Surrogate-model predictions

Zn(0001) on W2B(101) (CuAl2 structure) was studied in estimated r2SCAN+rVV10 (remark: this method has passed no lab check, and failed one on pairs that react), where its ideal work of separation equals 3.2 J/m².
a B20 PdGa(110)/tetragonal Sn(110) junction was studied in estimated r2SCAN+rVV10, where its ideal work of separation equals 2.1 J/m².
a cubic YP(100)/perovskite KMgH3(100) junction was studied in estimated r2SCAN+rVV10 (remark: this method failed a lab check: work of separation), where its ideal work of separation equals 0.4 J/m².
Within estimated r2SCAN+rVV10, a cubic TaN(100)/orthorhombic Ba2ZnAs2(010) junction (remark: this method failed a lab check: work of separation) is found to have an ideal work of separation of 0.9 J/m².
an orthorhombic Mo2C(111)/L12 Ni3Si(100) junction was studied in estimated r2SCAN+rVV10, where its ideal work of separation equals 4.7 J/m².
Within estimated r2SCAN+rVV10, a cubic CoSi2(111)/cubic TiW(111) [bcc (111)] junction is found to have an ideal work of separation of 4.5 J/m².
a trigonal SrMg2Sb2(0001)/rhombohedral GaF3(11-20) junction was studied in estimated r2SCAN+rVV10, where its ideal work of separation equals 1 J/m².
Within estimated r2SCAN+rVV10, an orthorhombic PtSi(100)/tetragonal SrO2(001) junction (remark: this method failed a lab check: work of separation) is found to have an ideal work of separation of 3.3 J/m².
Within estimated r2SCAN+rVV10, a hexagonal Ti5Si3(0001)/rhombohedral Bi4Se3(0001) junction is found to have an ideal work of separation of 2.6 J/m².
a trigonal Ni2In3(01-11)/tetragonal Ca4Sb2O(001) junction was studied in estimated r2SCAN+rVV10 (remark: this method failed a lab check: work of separation), where its ideal work of separation equals 1 J/m².
Within estimated r2SCAN+rVV10, a TaN(11-20) [P-62m]/tetragonal HfH2(101) junction is found to have an ideal work of separation of 3.1 J/m².
Within estimated r2SCAN+rVV10, an orthorhombic AgCuS(001)/orthorhombic La3TaO7(110) junction is found to have an ideal work of separation of 1.2 J/m².